- CuGe2P3 (space group Cc): ML-r2SCAN+SOC valence spin splitting 0.26 meV